compound & symmetry & case & functional & remark & result \\
\hline
TiGe₂/CdTe(110) & - & - & ML-r²SCAN & - & γ_int 1.0 J m⁻² \\
monoclinic SrZnB₂O₅ & C2 & - & ML-HSE06 & - & high-frequency dielectric constant ε∞ 2.8 \\
tetragonal In₃BAs₄ & I4̄m2 & Te_{As} defect & ML-HSE06 & further charges may be stable & (0/−1) thermodynamic transition level above the valence band edge 1.1 eV \\
Hf3Mg on amorphous SiO2 & - & - & ML-r²SCAN & a learned potential made the glass & work per unit area to separate the interface without relaxation 2.0 J m⁻² \\
(101̄1) rhombohedral LaAcN₂ surface & R3̄m & - & ML-RPBE & - & RPBE-calculated adsorption energy E_ads for COOH -1.2 eV \\
(100) orthorhombic ZnCuTa₄O₁₂ surface & Cmmm & - & ML-r²SCAN & - & E_vac − E_VBM 7.1 eV \\
triclinic AgGaIBr₃ & P1 & Zr_{Ga} defect & ML-r²SCAN+rVV10 with HSE06 band edges & further charges may be stable & (+1/0) thermodynamic transition level above the valence band edge 2.2 eV \\
InTi3N2 & P63/mmc & (10-10) surface & an ML model of the study of adsorption in HSE06+D4 (starting from r²SCAN's structures) & - & adsorption energy of hydrogen from HSE06 with the D4 dispersion correction -0.6 eV \\